# Estimates from a network trained on simulations (not first-principles results)

We ran ML-r²SCAN on the (Nb_Mg + Mg_Nb) defect complex in Nb$_6$Mg$_7$ (R$\bar{3}$m) (charge: 0) and found that its energy cost of swapping two nearby atoms is 0.89 eV.